Estimated by a model fitted to DFT

ML-estimated r2SCAN+rVV10 run on monoclinic SrAl4O7(100) on top of orthorhombic PtF4(010) finished: work of separation W_sep = 1.32 J m-2
ML-estimated r2SCAN+rVV10 run on cubic YbPd(110) on top of tetragonal ZnSnAs2(110) (remark: this method failed a lab check: work of separation) finished: work of separation W_sep = 1.88 J m-2
ML-estimated r2SCAN+rVV10 run on hexagonal ZrTe(11-20) on top of hexagonal Zr5Al3C(10-11) finished: work of separation W_sep = 2.28 J m-2
ML-estimated r2SCAN+rVV10 run on Fm-3m Au(110) on P63/mmc Re(10-10) finished: work of separation W_sep = 3.24 J m-2
ML-estimated r2SCAN+rVV10 run on Hf(0001) in contact with B-ended AlB2(0001) (remark: this method has passed no lab check, and failed one on pairs that react) finished: work of separation W_sep = 5.33 J m-2
ML-estimated r2SCAN+rVV10 run on monoclinic Pt6Si5(001) on top of hexagonal CuI(10-10) (remark: this method failed a lab check: work of separation) finished: work of separation W_sep = 1.2 J m-2
ML-estimated r2SCAN+rVV10 run on cubic ScPdSb(110) on top of cubic ZnSe2(110) finished: work of separation W_sep = 1.94 J m-2
ML-estimated r2SCAN+rVV10 run on P-62m Pd2Si(0001) on P-3m1 Sb2Te(0001) finished: work of separation W_sep = 1.28 J m-2
ML-estimated r2SCAN+rVV10 run on cubic Fe(110) on top of monoclinic HfS3(001) (remark: this method failed a lab check: work of separation) finished: work of separation W_sep = 2.22 J m-2
ML-estimated r2SCAN+rVV10 run on hexagonal ZrTe(10-10) on top of orthorhombic Ag3Sn(001) finished: work of separation W_sep = 0.65 J m-2
ML-estimated r2SCAN+rVV10 run on tetragonal ZrAl3(001) on top of tetragonal CaGeN2(001) (remark: this method failed a lab check: work of separation) finished: work of separation W_sep = 2.57 J m-2
ML-estimated r2SCAN+rVV10 run on P63/mmc Ta2GaC(0001) on P-3m1 CaO2H2(0001) (remark: this method failed a lab check: work of separation) finished: work of separation W_sep = 0.55 J m-2
ML-estimated r2SCAN+rVV10 run on tetragonal BaCu2O2(001) on top of tetragonal NdOBr(001) finished: work of separation W_sep = 0.48 J m-2
ML-estimated r2SCAN+rVV10 run on tetragonal ZrSiSe(001) on top of tetragonal CuAlS2(110) (remark: this method failed a lab check: work of separation) finished: work of separation W_sep = 0.37 J m-2
ML-estimated r2SCAN+rVV10 run on cubic Al(110) on top of tetragonal Ca4As2O(001) (remark: this method failed a lab check: work of separation) finished: work of separation W_sep = 0.91 J m-2
ML-estimated r2SCAN+rVV10 run on cubic V3Sb(111) on top of cubic Rb2PtCl6(111) (remark: this method failed a lab check: work of separation) finished: work of separation W_sep = 1.72 J m-2
ML-estimated r2SCAN+rVV10 run on hexagonal NiAs(10-10) on top of hexagonal AlTi4N3(0001) finished: work of separation W_sep = 3.66 J m-2
ML-estimated r2SCAN+rVV10 run on orthorhombic WTe2(001) on top of cubic NiMnSb(100) finished: work of separation W_sep = 1.07 J m-2
ML-estimated r2SCAN+rVV10 run on tetragonal Ta2Se(001) on top of hexagonal Os(0001) finished: work of separation W_sep = 1.46 J m-2
ML-estimated r2SCAN+rVV10 run on rhombohedral Bi(0001) on top of cubic GaN(110) (remark: this method failed a lab check: work of separation) finished: work of separation W_sep = 0.52 J m-2
ML-estimated r2SCAN+rVV10 run on tetragonal LaOBr(001) on top of rhombohedral CuAlO2(01-12) finished: work of separation W_sep = 0.34 J m-2
ML-estimated r2SCAN+rVV10 run on orthorhombic Cu3Ge(100) on top of orthorhombic YAlO3(110) (remark: this method failed a lab check: work of separation) finished: work of separation W_sep = 0.87 J m-2
ML-estimated r2SCAN+rVV10 run on orthorhombic BaI2(001) on top of cubic ZrO2(110) finished: work of separation W_sep = 0.61 J m-2
ML-estimated r2SCAN+rVV10 run on Rh(001) in contact with CdF2(111) (remark: this method failed a lab check: a work of adhesion's change between two substrates) finished: work of separation W_sep = 0.96 J m-2
ML-estimated r2SCAN+rVV10 run on W(100) [Im-3m] on top of rhombohedral KPrTe2(0001) (remark: this method failed a lab check: work of separation) finished: work of separation W_sep = 0.48 J m-2
ML-estimated r2SCAN+rVV10 run on Fm-3m NdTe(100) on Pnma BiF3(010) (remark: this method failed a lab check: work of separation) finished: work of separation W_sep = 1 J m-2
ML-estimated r2SCAN+rVV10 run on orthorhombic Co2Si(001) on top of hexagonal Ru(10-10) finished: work of separation W_sep = 4.72 J m-2
ML-estimated r2SCAN+rVV10 run on tetragonal Cu2ZnSnSe4(001) on top of tetragonal LaOCl(001) finished: work of separation W_sep = 0.54 J m-2
ML-estimated r2SCAN+rVV10 run on orthorhombic Y4C5(110) on top of hexagonal Be(10-10) finished: work of separation W_sep = 2.32 J m-2
ML-estimated r2SCAN+rVV10 run on cubic HfRu(111) on top of hexagonal Ta5N6(0001) finished: work of separation W_sep = 3.59 J m-2
ML-estimated r2SCAN+rVV10 run on orthorhombic CaAg(010) on top of tetragonal FePd(101) finished: work of separation W_sep = 2.4 J m-2
ML-estimated r2SCAN+rVV10 run on cubic Ti2C(110) on top of cubic RuAl(110) finished: work of separation W_sep = 4.18 J m-2